Machine-learning estimates, not calculations

[estimated r2SCAN+rVV10] orthorhombic AuSn₄ (010) grown on cubic LaMg (100): separation work = 2.55 J m⁻²
[estimated r2SCAN+rVV10] orthorhombic BaPd (010) grown on rhombohedral lithium niobate (11-20) (remark: this method failed a lab check: work of separation): separation work = 1.18 J m⁻²